Estimates, from a fitted model

# ML-estimated c-axis length [Å]
Mn2As2S5 (P-3m1): 12.36
Be3Ga2Si6O18 (P6/mcc): 9.12
strontium aluminum gallium oxide SrAlGaO4 (P6_322): 8.51
aluminum tin telluride Al7SnTe2 (P4/mnc): 13.48
rubidium potassium platinum carbide RbKPtC2 (P-3m1): 5.30
Rb2ZnS4N4 (R-3c): 13.21
Ba2.9Pb0.1NiIr2O9 (P6_3/mmc): 14.75
MgNiSbF (P4/nmm): 8.84
Bi0.53Na0.47Ti0.7Zr0.3O3 (R3c): 13.44
EuSiP (P6_3/mmc): 9.86
Y0.9Ga0.1Si2Al2 (I4/mmm): 11.62
K4Rb2Cu2O5 (P42/mnm): 8.35
Cu2.107Cs0.1Zn1.045Sn1.002S4 (I-4): 11.26
praseodymium magnesium cadmium phosphide PrMg0.2Cd2.8P3 (P6_3/mmc): 20.97
TbRh2Sn2 (P-3m1): 8.83
intermetallic GdIr1.9Ru1.1 (R-3m): 15.31
intermetallic Lu10Ni2.07Al1.93 (P6_3/mmc): 8.45
strontium terbium molybdenum oxide Sr3TbMo2O9 (P6_3/mmc): 12.67
Y2Hf2Se2O5 (I4/mmm): 17.15
Ti6Tl5AgS27 (P31c): 8.97
scandium silver sulfide ScAgS2 (P3m1): 7.76
LaSiP (P63mc): 11.24
intermetallic HfAuMg (P-62m): 3.778
Ba1.5Sr1.5ScB3Se9 (R-3): 14.30